Estimates, from a fitted model

Each compound, then its ML-estimated bandgap [electron volts]
CsHo9(Ba2Se9)2, 2.1
CaCuN, 1.4
tetragonal CuGa0.93In0.07S2 (I-42d), 2.4
In6SbTe10, 0.9
Zn0.03In1.97O3, 3.5
VBi(SO4)2, 2.3
Mg2ScTaO6, 5.0
Lu0.86Tb0.14VO4, 3.7
Mo0.95Fe0.05S2, 1.8
TlBi0.2Sb0.8Te2, 0.18
K3Nd5Zn6Br6O12, 4.4
AlAgGe3Se8, 2.2
Bi3BrEu4S8, 1.1
GaP0.23Sb0.77, 0.9
ZrSeO, 2.3
HIn(SO3)2, 5.0
RbV0.9As0.1O3, 2.8
La1.27Y0.73O3, 5.3
AsRhSe, 1.0
In2Ga4NiSnS11, 2.1
PrPbBrO2, 3.3
La2Si0.02Ge0.98Se5, 1.5
RbP0.98Ir0.02Se6, 2.0
orthorhombic Tb3CrS6 (Pnnm), 1.4